{"formula": "a-Se–S (69 at.% Se and 31 at.% S)", "xc": "ML-r2SCAN with HSE06's shift", "remark": "a learned potential made the glass; this method failed a lab check", "predicted Tauc gap [eV]": 1.69}
{"formula": "HgZn2S3", "sg": "Cc", "case": "interstitial H (H(i))", "xc": "ML-hybrid DFT (HSE06)", "remark": "further charges may be stable", "(1+/0) level relative to the valence band maximum [eV]": 2.05}
{"formula": "GaN–a-P0.8Tm0.2O2.3 interface", "xc": "ML-r2SCAN with hybrid band edges", "remark": "a learned potential made the glass; this method failed a lab check; 4f levels left out", "conduction band offset (CBO, barrier for electrons) [eV]": 4.60}
{"formula": "a-Zr-Hf-La-O-N (cation ratio Zr:Hf:La = 58:27:15, N/(N+O) = 0.2)", "xc": "ML-r2SCAN+rVV10", "remark": "a learned potential made the glass", "mass per unit volume [g cm⁻³]": 6.74}
{"formula": "SiC(100) [F-43m]/tetragonal SnO2(100) junction, lattice match 2", "xc": "ML-r2SCAN+rVV10 with HSE06 band edges", "ΔE_v (SiC relative to SnO2) [eV]": 1.97}
{"formula": "a-Si-Y-O-N (cation ratio Si:Y = 85:15, N/(N+O) = 0.64)", "xc": "ML-r2SCAN with HSE06's shift", "remark": "a learned potential made the glass; this method failed a lab check", "predicted Tauc gap [eV]": 4.59}
{"formula": "Hf7CeO16", "sg": "P1", "xc": "ML-r2SCANh", "ε_s": 22.0}
{"formula": "CdFe2Te4", "sg": "I-42m", "xc": "ML-DFT (r2SCAN)", "bulk elastic modulus [GPa]": 23.7}
{"formula": "YSb3S6", "sg": "R-3m", "case": "(0001) surface, from the bulk band edges", "xc": "ML-r2SCAN+rVV10", "ionization energy [eV]": 6.20}
{"formula": "Ti5Sn3/ZnTe(001) Schottky contact", "xc": "ML-DFT (r2SCAN)", "γ_int [J/m2]": 0.43}
{"formula": "Mn2VIn2P2O14", "sg": "R3", "xc": "ML-r2SCAN+U", "conduction-band effective mass [m0]": 6.3}
{"formula": "Ta4AlV3Ir4", "sg": "Imm2", "xc": "ML-DFT (r2SCAN)", "Drude plasma frequency [eV]": 2.93}
{"formula": "a-P–Te–Se (35 at.% P, 35 at.% Te and 30 at.% Se)", "xc": "ML-DFT (r2SCAN)", "remark": "a learned potential made the glass", "static relative permittivity": 18.6}
{"formula": "Ag2HgZrTe3S", "sg": "Cm", "case": "N replacing S (N(S)), growth conditions giving the lowest defect formation energy", "xc": "ML-r2SCAN with HSE06 band edges", "remark": "further charges may be stable", "E_form (E_F at midgap) [eV]": 2.19}
{"formula": "a-Ta-Hf-O-N (cation ratio Ta:Hf = 56:44, N/(N+O) = 0.22)", "xc": "ML-DFT (r2SCAN)", "remark": "a learned potential made the glass", "static relative permittivity": 22.2}
{"formula": "Nb2Pt3O8", "sg": "Pbam", "case": "F replacing O (F(O)), growth conditions giving the lowest defect formation energy", "xc": "ML-r2SCAN with HSE06 band edges", "remark": "further charges may be stable", "E_form (E_F at midgap) [eV]": 1.07}
{"formula": "YZn3 on 4H-SiC(000-1)", "xc": "ML-r2SCAN with HSE06 band edges", "remark": "this method failed a lab check", "Φ_Bn [eV]": 2.10}
{"formula": "MnPO4", "sg": "Imma", "xc": "ML-r2SCAN+U+rVV10", "predicted E_g [eV]": 1.17}
{"formula": "AgSeO4·Cl2O", "sg": "P-1", "xc": "ML-r2SCAN and HSE06", "ε_s": 7.7}
{"formula": "VSF", "sg": "C2/m", "case": "(40-1) surface", "xc": "ML-r2SCAN+rVV10", "surface energy [J/m2]": 0.45}
{"formula": "MgScReN4", "sg": "Pnma", "case": "(001) surface", "xc": "ML-DFT (r2SCAN)", "ionization energy [eV]": 5.91}
{"formula": "BaNi(CO3)2", "sg": "R-3m", "case": "(10-17) surface", "xc": "ML-r2SCAN+U", "ionization energy [eV]": 5.54}
{"formula": "C7H7N3O", "sg": "P21/c", "xc": "ML-r2SCAN+rVV10", "conduction-band effective mass [m0]": 4.9}
{"formula": "Sn2MoF8", "sg": "P-1", "xc": "ML-DFT (r2SCAN)", "predicted E_g [eV]": 0.99}